A (213) slab of TlKI$_{4}$ (space group I4$_{1}$/a, No. 88) was studied in ML-r2SCAN+rVV10, where its surface formation energy equals 0.2 J m-2.

Within ML-DFT-r2SCAN, AgPd$_{3}$Mn (space group P2$_{1}$/m, No. 11) is found to have a bulk modulus B of 147 GPa.

amorphous indium zinc niobium oxide (Zn/(In+Zn+Nb) = 0.3, Nb/(In+Zn+Nb) = 0.29) was studied in ML-r2SCAN+rVV10 (remark: a learned potential made the glass), where its modulus of elasticity equals 95 GPa.

Within ML-r2SCAN+rVV10, amorphous niobium aluminum oxide (Al/(Nb+Al) = 0.27) (remark: a learned potential made the glass) is found to have a modulus of elasticity of 77 GPa.

Within ML-DFT-r2SCAN, largely disordered CaTi on amorphous HfO2 (remark: a learned potential made the glass) is found to have a W$_{sep}$ (unrelaxed) of 3.8 J m-2.

Within ML-DFT-r2SCAN, the (10-10) surface of Y6MnAl2 (space group P-62m) is found to have a work function φ of 3.2 eV.

A (10$\bar{1}$1) slab of ordered Ba$_{5.5}$Sr$_{2.5}$Zn$_{6}$IrRh (space group R3m, No. 160) was studied in ML-DFT-r2SCAN, where its work function φ equals 2.3 eV.

a-Se-Sb-Ge (43 at.% Sb and 5 at.% Ge, balance Se) was studied in ML-r2SCAN+rVV10 (remark: a learned potential made the glass), where its formation energy E$_{f}$ equals -0.1 eV atom⁻¹.

C$_{8}$H$_{8}$DyNO$_{9}$ (space group P$\bar{1}$, No. 2) was studied in ML-DFT-r2SCAN (remark: without LO-TO splitting), where its highest optical phonon frequency at Γ equals 3736 cm-1.

Within ML-DFT-r2SCAN, AlCa$_{2}$GeP (space group P2$_{1}$/m, No. 11) (temperature: 300) is found to have a direction-averaged phonon thermal conductivity of the isotopically pure crystal at room temperature from the Boltzmann transport equation with r2SCAN of 2.6 W/mK.

Within ML-DFT-r2SCAN, a (100) slab of BiMnPuLi$_{5}$O$_{9}$ (space group Cmcm, No. 63) is found to have a r2SCAN-calculated adsorption energy E$_{ads}$ for OOH of 4.0 eV.

Within ML-r2SCAN+rVV10 with HSE06 band edges, interstitial Ga in AgGa5Se8 (space group P-42m) (in the growth that favours it most) (remark: further charges may be stable) is found to have a formation energy (E$_{F}$ = E$_{g}$/2) of 1.8 eV.

YRh$_{5}$ deposited on Cd$_{2}$SeTe(110) was studied in ML-DFT-r2SCAN, where its γ$_{int}$ equals -0.2 J m-2.

La3Mg3CuIn2 (space group P-62m) was studied in ML-DFT-r2SCAN, where its free-carrier plasma frequency equals 2.3 eV.

Ca3N2 (space group I4/m) was studied in ML-DFT-r2SCAN, where its predicted bandgap energy equals 1.2 eV.

HfCs$_{2}$O$_{3}$ (space group Cmcm, No. 63) (at 300 K) was studied in ML-DFT-r2SCAN, where its κ$_{lat}$ without phonon-isotope scattering equals 1.6 W/mK.

Cs$_{10}$Si$_{4}$Te$_{3}$ (space group R3m, No. 160) (carriers: electrons) was studied in ML-HSE06 with spin-orbit coupling where it matters, over all directions, where its CBM effective mass equals 0.8 m_e.

a-SiZrCaON (33.2 at.% Si, 5.8 at.% Zr, 2.5 at.% Ca, 14.6 at.% O and 43.9 at.% N) was studied in ML-DFT-r2SCAN (remark: a learned potential made the glass), where its DC dielectric constant equals 10.

Within ML-DFT-r2SCAN, CrAlGa$_{2}$Te$_{6}$ (space group P1, No. 1) (at 300 K) is found to have a κ$_{lat}$ without phonon-isotope scattering of 4 W/mK.

Within ML-r2SCAN+rVV10, I41/amd Sn(110) on I4/mmm In(101) (remark: this method failed a lab check) is found to have a W$_{sep}$ of 1.1 J m-2.

Within ML-r2SCAN with hybrid band edges, amorphous Si0.8Dy0.2O1.9 on monolayer MoSe2 (remark: a learned potential made the glass; this method failed a lab check; 4f levels left out) is found to have a CBO (Si$_{0.8}$Dy$_{0.2}$O$_{1.9}$ − MoSe$_{2}$) of 2.4 eV.

BL Hf$_{2}$PS$_{2}$ was studied in ML-r2SCAN+rVV10 (remark: this method failed a lab check), where its work of separation W$_{sep}$ equals 0.32 J m-2.

Within ML-HSE06 + spin-orbit coupling, the junction between MgSe$_{0.75}$Te$_{0.25}$ and ZnS$_{0.875}$Se$_{0.125}$, (110) orientation, at the in-plane lattice constant of InP (remark: this method failed a lab check) is found to have a CBO (ZnS$_{0.875}$Se$_{0.125}$ − MgSe$_{0.75}$Te$_{0.25}$) of -0.7 eV.

Within ML-DFT-r2SCAN, amorphous Fe82P8Ta5B5 (remark: a learned potential made the glass) is found to have a formation energy E$_{f}$ of 0.0 eV atom⁻¹.